# Estimates from a network trained on simulations

| crystal | space group | theory | unscreened plasma energy of the conduction electrons [eV] |
|---|---|---|---|
| Cu<sub>2</sub>NbCa | P-31c, #163 | ML-r2SCAN meta-GGA | 3.08 |
| CaCoTc2 | R3m | ML-r2SCAN meta-GGA | 3.89 |
| Rh<sub>7</sub>Y<sub>4</sub>Ge<sub>6</sub> | Im-3m, #229 | ML-r2SCAN meta-GGA | 2.84 |
| ZnLaCa<sub>2</sub> | Im-3m, #229 | ML-r2SCAN meta-GGA | 2.74 |